Surrogate-model predictions for materials that may not exist.

When Ca$_3$GaP$_3$ (Cmce, orthorhombic) is calculated with ML-r²SCAN, the average electron effective mass is 0.51 m_0. When LiTlI4 (I-4) is calculated with ML-r2SCAN+rVV10, the average electron effective mass is 0.75 m_0. We ran ML-r2SCAN+rVV10 on RbAuBr$_6$ (P$\bar{1}$, triclinic) and found that its average electron effective mass is 1.26 m_0. We ran ML-r2SCAN+U on Sc5V2O12 (C2) and found that its average electron effective mass is 8.1 m_0. When NiV$_2$O$_6$ (P$\bar{3}$1m, trigonal) is calculated with ML-HSE, the average electron effective mass is 2.30 m_0. When ordered BeI$_{0.75}$Br$_{0.75}$Cl$_{0.5}$ (P2$_1$, monoclinic) is calculated with ML-r2SCAN+rVV10, the average electron effective mass is 0.95 m_0. When Rb$_3$LuBeF$_8$ (C2/m, monoclinic) is calculated with ML-r²SCAN, the average electron effective mass is 0.57 m_0. When Na$_3$Sr$_3$Li$_3$AlBr$_3$F$_{12}$ (P4mm, tetragonal) is calculated with ML-r²SCAN, the average electron effective mass is 0.52 m_0. When Sn$_2$P$_2$S$_7$ (P$\bar{1}$, triclinic) is calculated with ML-r²SCAN, the average electron effective mass is 0.91 m_0. We ran ML-r²SCAN on BaGdInHO6 (Fdd2) and found that its average electron effective mass is 2.15 m_0. When K3Ba6CePu3CoO21 (P-1) is calculated with ML-r2SCAN+U, the average electron effective mass is 30 m_0. When Mg6GeF16 (C2/c) is calculated with ML-r2SCAN+rVV10, the average electron effective mass is 0.70 m_0. We ran ML-r2SCAN+U on MnSc2TeO8 (Cmmm) and found that its average electron effective mass is 2.9 m_0. When AuSeF (P2$_1$/m, monoclinic) is calculated with ML-r²SCAN, the average electron effective mass is 0.47 m_0. When C₁₅H₁₇AgN₂O₂S (#2) is calculated with ML-r2SCAN+rVV10, the average electron effective mass is 5.7 m_0. When Ra3CrO6 (Cmc21) (carriers: electrons) is calculated with ML-HSE06 with spin-orbit coupling where it matters, over all directions, the average electron effective mass is 9.0 m_0.